Machine-learning estimates, not calculations

crystal, space group, system, theory, "association energy (La_In^{0} + Mn_i^{3+} ⇌ (La_In–Mn_i)^{3+}, energy cost of separating the pair) [eV]"
bixbyite indium(III) oxide, Ia-3, La_In–Mn_i complex, estimated HSE06, 0.2